| Formula | Space group | Theory | Hole mass [m0] |
|---|---|---|---|
| CsRbRuF₇ | P-1, #2 | ML-r²SCAN | 46 |
| Na₄PbI₆ | Pbam, #55 | ML-r2SCAN+rVV10 | 1.5 |
| NH₄Ti(Zn₂O₄)₂·2H₂O | P6₄22, #181 | ML-r2SCAN+U+rVV10 | 8 |
| FeY₂Te₄ | I-42m, #121 | ML-r2SCAN+rVV10 | 1.9 |